{"formula": "NbMn2Si", "sg": "No. 225", "xc": "ML-DFT (r2SCAN)", "imaginary part of the dielectric constant due to interband transitions at 1.25 eV": 17.1}